Provenance: each value below was estimated by a machine-learned model emulating the named method, and none was calculated or measured. Some random noise has been added.

Based on ML-estimated HSE06, the E_b (energy released on pairing) for neutral pair from neutral constituents for a pair made of Ba replacing Al and an O-site vacancy (Ba(Al)–V(O)) in rhombohedral perovskite lanthanum aluminate is estimated at about 6.4 eV.
For the Be_Ga-F_i associate in alpha-gallium(III) nitride, ML-estimated HSE06 gives the pair binding energy for neutral pair from neutral constituents (positive if bound) as 1.0 eV.
If ML-estimated HSE06 is used for the germanium–copper complex (Ge_Al–Cu_i) in θ-Al2O3 (C2/m, #12), the resulting pairing energy (neutral pair from neutral constituents, positive if bound) is -0.3 eV.
If you need the binding energy Eb for neutral pair from neutral constituents (isolated defects minus complex) for Se on As's site next to interstitial H in zinc-blende AlAs (F-43m), ML-estimated HSE06 gives about 0.9 eV.
What does ML-estimated HSE06 give for the neutral binding energy (referenced to the two isolated neutral defects, positive if pairing is favoured) of a single gold atom replacing Te as a nearest neighbour of strontium substituting for Te in MoTe2 monolayer? about 0.8 eV.
If ML-estimated HSE06 is used for a single gallium atom replacing Mo next to hydrogen substituting for Se in MoSe2 monolayer, the resulting binding energy (cost of moving the two defects far apart, all species neutral) is 1.4 eV.
Based on ML-estimated HSE06, the neutral binding energy (referenced to the two isolated neutral defects, positive if pairing is favoured) for the nickel-on-Mo substitution and a single gold adatom side by side in MoSe2 monolayer is estimated at 1.9 eV.
ML-estimated HSE06 | gold at the aluminum position neighboring sodium at the aluminum position in AlAs | complex binding energy for neutral defects (positive if bound) | 0.5 eV
ML-estimated HSE06 | a single zirconium adatom directly beside arsenic occupying one Se site in WSe2 monolayer | pair stabilization energy (energy saved by combining two neutral defects into a neutral complex) | 1.48 eV
If ML-estimated HSE06 is used for an adsorbed titanium atom as a nearest neighbour of a single tungsten adatom in MoS2 monolayer, the resulting binding energy (neutral pair relative to its separate neutral parts, positive if bound) is 2.8 eV.
The ML-estimated HSE06 binding energy (positive means attraction) for neutral defects for a complex of Cr substituting for Ti and P substituting for O in anatase TiO2 (I41/amd) is 1.2 eV.
ML-estimated HSE06 defect-defect binding energy for the nearest-neighbour configuration of the H_Se substitutional defect and an extra palladium atom on the monolayer in MoSe2 monolayer (remark: all defects neutral): 1.8 eV.
